A fitted model's guesses (not first-principles results):

ML-r2SCAN+D4 gives the (100) face of ZnSc2S4 (P4/mmm) a workfunction of 5.48 eV.
ML-HSE06 hybrid DFT predicts that Ca8Sn5C4S (P21/c) has a predicted VBM–CBM gap of 0.00 eV.
ML-r2SCAN meta-GGA predicts that LaB2O4F (Pbca) has a ΔEf of -3.21 eV per atom.
ML-HSE06 hybrid DFT predicts that Na2PdSnSe4 (Fmm2) has a predicted VBM–CBM gap of 1.69 eV.
ML-r2SCAN meta-GGA predicts that Ca2Pd3Al5 (C2/c) has a ΔEf of -0.72 eV per atom.
ML-r2SCAN on a learned potential's paths predicts that P_i diffusion in RbYP4O12 (P21/c) (ion charge: 2, path: the easiest) has a migration energy of 1.33 eV.
ML-r2SCAN+rVV10 gives Cm ScAl3N4 (010) [wurtzite (11-20)] on an I-42d AgAlSe2 (101) substrate (remark: this method failed a lab check) a work of interfacial separation of 1.11 J/m².
an ML model of a dielectric-dependent hybrid + SOC gives a β-Al0.5In0.5GaO3/β-(Al0.375Ga0.625)2O3 heterostructure (substrate: β-Al1.25Ga0.75O3(010)) (remark: this method failed a lab check) a valence band lineup (β-Al0.5In0.5GaO3 measured from β-Al0.75Ga1.25O3) of 0.29 eV.